Crystal & Space group & Theory & Electron effective mass [m₀] \\
\hline
orthorhombic ordered K$_{0.25}$Na$_{0.75}$Br & Cmmm & ML-r²SCAN+rVV10 & 0.34 \\
monoclinic Rb$_4$LaLuBi$_2$S$_8$ & P2/m & ML-r²SCAN+rVV10 & 0.47 \\
triclinic Mn$_{16}$H$_{12}$N$_2$O$_5$ & P-1 & ML-r²SCAN+rVV10 & 1.81 \\
monoclinic GdMoO$_5$ & P2$_1$/c & ML-r²SCAN & 5.0 \\
C4H4N6 & Fdd2 & ML-r²SCAN+rVV10 & 6.4 \\
tetragonal ZnSb$_2$ & P4$_3$2$_1$2 & ML-r²SCAN+rVV10 & 0.40 \\
orthorhombic ordered SnSe$_{0.2}$S$_{0.8}$ & Ama2 & ML-r²SCAN & 0.30 \\
cubic Na$_4$Sr$_4$Ge$_3$P$_8$ & P-43n & ML-r²SCAN+rVV10 & 1.10 \\
triclinic Ba$_9$Na$_2$LiMo$_3$O$_{18}$ & P-1 & ML-r²SCAN & 3.0 \\
triclinic Na(H$_2$SO$_4$)$_3$(HSO$_4$) & P1 & ML-r²SCAN+rVV10 & 0.57 \\
triclinic CaLa$_2$S$_4$ & P-1 & ML-r²SCAN & 0.74 \\
monoclinic Na$_4$Hf$_5$O$_{12}$ & C2/c & ML-r²SCAN & 0.79 \\